Approximate values: calculated results with some random noise added.

Within the approximate r2SCAN approximation, the E_m in the (0 0 1) plane for migration of the Ge interstitial in wurtzite gallium mononitride (P6₃mc, No. 186, q = +4) (remark: In r2SCAN a form with the displaced host atom further from the guest, or the host further rearranged, lies up to 0.5 eV below the lowest compact form) takes the value 1.53 eV.
For a system consisting of an In2Se3-tet/ZrNI heterobilayer (remark: this method failed a lab check: barrier for holes), the approximate r2SCAN+rVV10 with HSE06 band edges ΔE_v (bottom layer relative to the top layer) is -0.04 eV.
Question: For C on Si's site next to C on Si's site in 4H-SiC (P63mc), what is the pair binding energy for (C_Si–C_Si)⁰ from C_Si⁰ + C_Si⁰ (energy released on pairing) in approximate HSE06? Answer: about 0.15 eV.
For the junction between MgS and ZnSe₀.₈₁₂₅Te₀.₁₈₇₅, strained to GaAs (001), we find the approximate HSE06 + spin-orbit coupling ΔE_c (second layer relative to the first layer) to be about -0.5 eV.
Note on migration of the Ge interstitial in zincblende gallium monophosphide (F4̄3m, No. 216, q = +2): migration energy (E_m) for three-dimensional transport with approximate r2SCAN is about 1.03 eV.
Using approximate r2SCAN, we find that the unrelaxed interfacial separation energy per unit area for largely disordered AuTi on amorphous HfSiO4 with 7 O/nm² between them (remark: a learned potential made the glass) is about 1.89 J/m^2.
The approximate HSE06 metastable charge-state transition level (0/-) under the CBM for an O monovacancy paired with interstitial H in alpha-quartz germanium oxide (P3₁21, No. 152) is 1.24 eV.
Our approximate HSE06 estimate of the energy barrier for migration along [0 0 1] for migration of the B interstitial in monoclinic zirconium oxide (P2₁/c, No. 14, q = +3) is about 0.99 eV.
This section concerns Pm-3m HoHg(100) on Pm-3m Ni3Si(100), whose W_sep in approximate r2SCAN+rVV10 is about 4.35 J/m^2.
